Task: estimate the ML-r2SCAN+U result for SnCr(SO3)2 in Pm.
Answer: conduction-band effective mass 2.74 m_0